Estimates from a network trained on simulations for known or invented materials (not first-principles results)

Within ML-r2SCAN, Nb5Mo4Mg (P4/mmm, tetragonal) is found to have an optical reflectivity R at 650 nm of 62.7 %.